Properties predicted by machine learning for real and hypothetical materials (not first-principles results)

We ran ML-r2SCAN meta-GGA on Ag4 Au1 [I4/m, #87] and found that its plasma frequency is 8.5 eV.
When substitutional O on the S site in Cs1 S4 Si1 Sm1 [P2_12_12_1, #19] is calculated with ML-DD-RSH-CAM (remark: further charges may be stable; 4f levels left out), the acceptor level (-1/0) above E_v is 4.5 eV.
We ran ML-r²SCAN+rVV10 on the (0001) surface of SnSe2 [R-3m] (from the bulk band edges) and found that its ionization energy is 6.3 eV.
We ran ML-r2SCAN meta-GGA on the c-BN(001)/IrSi interface and found that its areal energy density of the interface is 4.0 J/m².